Estimated by a model fitted to DFT

## β-Ga2O3, Sb_Ga–H_i pair
ML-estimated HSE06 hybrid DFT results
binding energy of the complex for Sb_Ga²⁺ + H_i⁺ -> (Sb_Ga–H_i)³⁺ (isolated defects minus complex): -0.71 eV

## monoclinic HfO2 [P21/c], P on O's site next to Zr on Hf's site
ML-HSE06 hybrid DFT results
binding energy of the complex for P_O³⁺ + Zr_Hf⁰ -> (P_O–Zr_Hf)³⁺ (isolated defects minus complex): 0.12 eV

## zinc-blende GaAs [F-43m], interstitial C next to interstitial Li
ML-estimated HSE06 hybrid DFT results
binding energy of the complex for C_i⁻ + Li_i⁺ + e⁻ -> (C_i–Li_i)⁻ (isolated defects minus complex): 0.85 eV

## 4H-SiC, Be_Si–Ge_C pair
ML-predicted HSE06 hybrid DFT results
binding energy of the complex for Be_Si⁻ + Ge_C⁰ -> (Be_Si–Ge_C)⁻ (isolated defects minus complex): 1.47 eV

## zinc-blende InP, Ga_P–N_i pair
ML-estimated HSE06 hybrid DFT results
binding energy of the complex for Fermi energy at the valence band edge (isolated defects minus complex): 0.89 eV

## ordered Hf0.5Zr0.5O2 [No. 7], Mn_Zr–Te_O pair, compositionally ordered alloy
estimated HSE06 hybrid DFT results
binding energy of the complex for Mn_Zr²⁻ + Te_O⁰ -> (Mn_Zr–Te_O)²⁻ (isolated defects minus complex): 1.04 eV

## beta-Si3N4 [No. 176], B_Si–C_N pair
surrogate HSE06 hybrid DFT results
binding energy of the complex for neutral pair from neutral constituents (isolated defects minus complex): 1.9 eV

## hexagonal La2O3 [No. 164], Ge_La–Na_i pair
estimated HSE06 hybrid DFT results
binding energy of the complex for neutral pair from neutral constituents (isolated defects minus complex): 2.93 eV

## α-quartz SiO2 [No. 154], Li_i–O_i pair
surrogate HSE06 hybrid DFT results
binding energy of the complex for Fermi energy at the conduction band edge (isolated defects minus complex): 1.01 eV

## wurtzite AlN, As_N–Ti_Al pair
ML-HSE06 hybrid DFT results
binding energy of the complex for neutral pair from neutral constituents (isolated defects minus complex): 0.49 eV

## bixbyite In2O3 [No. 206], V_In–Mn_i pair
surrogate HSE06 hybrid DFT results
binding energy of the complex for Fermi energy at mid-gap (isolated defects minus complex): 3.64 eV

## InGaZnO4 [No. 10], Ta_Ga–W_Zn pair, compositionally ordered alloy
ML-predicted HSE06 hybrid DFT results
binding energy of the complex for Ta_Ga²⁺ + W_Zn⁺ + e⁻ -> (Ta_Ga–W_Zn)²⁺ (isolated defects minus complex): -0.16 eV

## monoclinic ZrO2 [P21/c], Fe on Zr's site next to interstitial Ni
surrogate HSE06 hybrid DFT results
binding energy of the complex for Fe_Zr⁰ + Ni_i²⁺ -> (Fe_Zr–Ni_i)²⁺ (isolated defects minus complex): 0.91 eV

## zincite (ZnO), I_O–In_Zn pair
estimated HSE06 hybrid DFT results
binding energy of the complex for neutral pair from neutral constituents (isolated defects minus complex): -0.66 eV

## α-Al2O3 [No. 167], C_Al–S_O pair
surrogate HSE06 hybrid DFT results
binding energy of the complex for C_Al⁺ + S_O²⁺ -> (C_Al–S_O)³⁺ (isolated defects minus complex): 1.8 eV

## anatase (TiO2), Al_Ti–Fe_i pair
estimated HSE06 hybrid DFT results
binding energy of the complex for Al_Ti⁻ + Fe_i⁺ -> (Al_Ti–Fe_i)⁰ (isolated defects minus complex): 0.3 eV

## hexagonal GaN, Ca_Ga–Se_N pair
ML-predicted HSE06 hybrid DFT results
binding energy of the complex for Ca_Ga⁻ + Se_N⁺ -> (Ca_Ga–Se_N)⁰ (isolated defects minus complex): 0.4 eV

## 2H-WSe2, Cd_W–Sn_W pair
ML-predicted HSE06 hybrid DFT results
binding energy of the complex for Cd_W⁰ + Sn_W⁻ -> (Cd_W–Sn_W)⁻ (isolated defects minus complex): 0.43 eV

## rutile SnO2 [No. 136], Al_Sn–Si_Sn pair
surrogate HSE06 hybrid DFT results
binding energy of the complex for Al_Sn⁰ + Si_Sn⁺ -> (Al_Sn–Si_Sn)⁺ (isolated defects minus complex): 0.61 eV

## cubic BAs [No. 216], P_B–Na_i pair
ML-predicted HSE06 hybrid DFT results
binding energy of the complex for neutral pair from neutral constituents (isolated defects minus complex): 0.55 eV

## C [Fd-3m], Sb on C's site next to Si on C's site
estimated HSE06 hybrid DFT results
binding energy of the complex for Sb_C⁺ + Si_C⁰ -> (Sb_C–Si_C)⁺ (isolated defects minus complex): -2.56 eV

## 3C-GaP, Ge_Ga–Li_Ga pair
estimated HSE06 hybrid DFT results
binding energy of the complex for neutral pair from neutral constituents (isolated defects minus complex): 2.58 eV

## Cu2O [Pn-3m], Al on Cu's site next to a vacancy of Cu
surrogate HSE06 hybrid DFT results
binding energy of the complex for Al_Cu²⁺ + V_Cu⁻ -> (Al_Cu–V_Cu)⁺ (isolated defects minus complex): 1.6 eV

## diamond-cubic Ge [Fd-3m], B on Ge's site next to interstitial C
estimated HSE06 hybrid DFT results
binding energy of the complex for neutral pair from neutral constituents (isolated defects minus complex): 1.47 eV

## cubic Sc2O3, P_Sc–Si_Sc pair
ML-HSE06 hybrid DFT results
binding energy of the complex for P_Sc⁰ + Si_Sc⁺ -> (P_Sc–Si_Sc)⁺ (isolated defects minus complex): 0.9 eV

## rutile GeO2, Se_O–Li_i pair
ML-HSE06 hybrid DFT results
binding energy of the complex for neutral pair from neutral constituents (isolated defects minus complex): 0.16 eV

## diamond cubic Si, Te_Si–Li_i pair
ML-estimated HSE06 hybrid DFT results
binding energy of the complex for Fermi energy at mid-gap (isolated defects minus complex): -0.17 eV

## hafnon (HfSiO4), Sb_Si–V_O pair
ML-predicted HSE06 hybrid DFT results
binding energy of the complex for Fermi energy at mid-gap (isolated defects minus complex): 2.4 eV

## α-SnO, defect pair of hydrogen in an interstitial position and vanadium in an interstitial position
surrogate HSE06 hybrid DFT results
binding energy of the complex for H_i⁺ + vanadium_i⁺ -> (H_i–vanadium_i)²⁺ (isolated defects minus complex): 0.24 eV

## cubic Y2O3 [Ia-3], Si on Y's site next to interstitial Ni
ML-estimated HSE06 hybrid DFT results
binding energy of the complex for Si_Y²⁺ + Ni_i²⁺ -> (Si_Y–Ni_i)⁴⁺ (isolated defects minus complex): 0.34 eV

## CuAu-I ordered In0.5Ga0.5As, Mg_Ga–V_Ga pair, compositionally ordered alloy
estimated HSE06 hybrid DFT results
binding energy of the complex for Fermi energy at mid-gap (isolated defects minus complex): 0.01 eV

## zinc-blende Si0.5Ge0.5, B_Ge–Pd_Si pair, compositionally ordered alloy
surrogate HSE06 hybrid DFT results
binding energy of the complex for B_Ge⁻ + Pd_Si⁰ -> (B_Ge–Pd_Si)⁻ (isolated defects minus complex): 0.12 eV